{"formula": "half-Heusler LiZnP(110)/monoclinic Y₂MoO₆(010) junction", "xc": "ML-r2SCAN+rVV10 with HSE06 band edges", "valence band step from Y₂MoO₆ to LiZnP [eV]": 2.81}
{"formula": "orthorhombic NaAlF₄(010)/cubic CaF₂(111) junction", "xc": "ML-r2SCAN+rVV10 with HSE06 band edges", "valence band step from CaF₂ to NaAlF₄ [eV]": -0.22}
{"formula": "hexagonal WSe₂(0001)/cubic InP(110) junction, fit 2", "xc": "ML-r2SCAN+rVV10 with HSE06 band edges", "valence band step from InP to WSe₂ [eV]": 0.36}
{"formula": "rhombohedral KErTe₂(0001)/SiO₂(110) [I-42d] junction", "xc": "ML-r2SCAN+rVV10 with HSE06 band edges", "remark": "4f levels left out", "valence band step from SiO₂ to KErTe₂ [eV]": 5.80}
{"formula": "rock-salt KH(100)/rhombohedral Ga₂O₃(10-11) junction", "xc": "ML-r2SCAN+rVV10 with HSE06 band edges", "valence band step from Ga₂O₃ to KH [eV]": 2.40}
{"formula": "Fm-3m BaO(100) on Pmc21 AlInN2(010) [wurtzite (10-10)]", "xc": "ML-r2SCAN+rVV10 with HSE06 band edges", "valence band step from AlInN₂ to BaO [eV]": -0.45}
{"formula": "tetragonal SrWO₄(001)/TiO₂(110) [P4₂/mnm] junction", "xc": "ML-r2SCAN+rVV10 with HSE06 band edges", "valence band step from TiO₂ to SrWO₄ [eV]": -1.08}
{"formula": "rhombohedral SmSI(0001)/tetragonal Cu₂ZnSnSe₄(100) junction", "xc": "ML-r2SCAN+rVV10 with HSE06 band edges", "remark": "4f levels left out", "valence band step from Cu₂ZnSnSe₄ to SmSI [eV]": -0.61}